Ti3ZrO8 [Pnnn, #48] by ML-r2SCAN => ε_∞ 6.3
IrSiS [P21/c, #14], N_{S}, in the growth limit that most favours this defect by ML-r²SCAN with HSE06 band edges (remark: further charges may be stable) => formation energy for E_F in the middle of the band gap 3.4 eV
MgNi2O3 [Fm-3m, #225], V_{Ni} by ML-r²SCAN with HSE06 band edges (remark: further charges may be stable) => (0/-) thermodynamic transition level above the valence band edge 1.1 eV
AlInAs (25% Al)/AlGaAs (75% Al) (substrate: GaAs(001)) by ML-HSE06 + SOC (remark: this method failed a lab check) => CBO (second layer relative to the first layer) 0.5 eV